Neural-network predictions (not calculations).

[ML-r2SCAN] BaPtZn in No. 189: hydrostatic bulk modulus = 55 GPa
[ML-r2SCAN] Ta₇W₆In₂ in No. 123: net magnetic moment = 0.000 μB/atom